formula  space group  functional  heat of formation [eV atom⁻¹]
SnB15Se16  Cm  ML-r2SCAN+D4  -0.18
Ru6Ga3ZnAl2  Cmmm  ML-DFT-r2SCAN  -0.40